Task: estimate the ML-r²SCAN+rVV10 with HSE06 band edges result for Cr(110) on KCl(001) (rock salt structure).
Answer: Schottky barrier height for electrons 1.82 eV

Task: estimate the ML-r²SCAN+rVV10 with HSE06 band edges result for the Cu(001)/orthorhombic perovskite-structured LaGaO3(100) interface.
Answer: Schottky barrier height for electrons 1.97 eV

Task: estimate the ML-r²SCAN+rVV10 with HSE06 band edges result for the Os(0001)/rutile-structured MgF2(100) interface.
Answer: Schottky barrier height for electrons 3.25 eV

Q: What does ML-r²SCAN+rVV10 with HSE06 band edges give for the Ag(001)/wurtzite-structured AlN(11−20) interface?
A: The Schottky barrier height for electrons is 2.97 eV.

Task: estimate the ML-r²SCAN+rVV10 with HSE06 band edges result for the Tl(0001)/orthorhombic perovskite-structured YAlO3(010) interface.
Answer: Schottky barrier height for electrons 3.67 eV

Task: estimate the ML-r²SCAN+rVV10 with HSE06 band edges result for the Na(110)/TiO2(101) (rutile type) interface.
Answer: Schottky barrier height for electrons 0.20 eV

Task: estimate the ML-r²SCAN+rVV10 with HSE06 band edges result for Be(0001) on SrO(001) (rock salt structure).
Answer: Schottky barrier height for electrons 3.36 eV

Q: What does ML-r²SCAN+rVV10 with HSE06 band edges give for the Ga(010)/orthorhombic perovskite-structured CaZrO3(001) interface?
A: The Schottky barrier height for electrons is 1.61 eV.

Q: What does ML-r²SCAN+rVV10 with HSE06 band edges give for the Ni(111)/cubic perovskite-structured KTaO3(110) interface?
A: The Schottky barrier height for electrons is -0.20 eV.

Q: What does ML-r²SCAN+rVV10 with HSE06 band edges give for CuAu(101) on LaOBr(001) (matlockite structure)?
A: The Schottky barrier height for electrons is 1.77 eV.

Q: What does ML-r²SCAN+rVV10 with HSE06 band edges give for the Ti(0001)/pseudobrookite-structured Ta3N5(110) interface?
A: The Schottky barrier height for electrons is 0.25 eV.

Q: What does ML-r²SCAN+rVV10 with HSE06 band edges give for the V(110)/lithiophosphate-structured Li3PO4(110) interface?
A: The Schottky barrier height for electrons is 3.49 eV.

Q: What does ML-r²SCAN+rVV10 with HSE06 band edges give for the Rh(001)/ilmenite-structured MgTiO3(0001) interface?
A: The Schottky barrier height for electrons is 1.98 eV.

Q: What does ML-r²SCAN+rVV10 with HSE06 band edges give for the Pt(001)/β-YF3-structured YF3(001) interface?
A: The Schottky barrier height for electrons is 5.38 eV.

Q: What does ML-r²SCAN+rVV10 with HSE06 band edges give for the Ir(111)/rock salt-structured KCl(110) interface?
A: The Schottky barrier height for electrons is 3.27 eV.

Q: What does ML-r²SCAN+rVV10 with HSE06 band edges give for the Cd(0001)/fluorite-structured SrF2(111) interface?
A: The Schottky barrier height for electrons is 3.25 eV.